A fitted model's guesses for real and hypothetical materials.

β-Al0.75Ga1.25O3/β-Al0.25In0.5Ga1.25O3 on β-Al0.25Ga1.75O3(010) by an ML model of a dielectric-dependent hybrid with spin–orbit coupling (remark: this method failed a lab check) -> E_c(β-Al0.25In0.5Ga1.25O3) - E_c(β-Al0.75Ga1.25O3) -1.13 eV
Pt4AuGaAs in P4/mmm by ML-DFT (r2SCAN) -> formation energy -0.32 eV/atom